Formula  Space group  Functional  Lowest free-carrier plasma energy [eV]
ZrCuPd  Cmmm  ML-r2SCAN  3.58
Tm6Sb3P2Se  C2/m  ML-r2SCAN+rVV10  2.93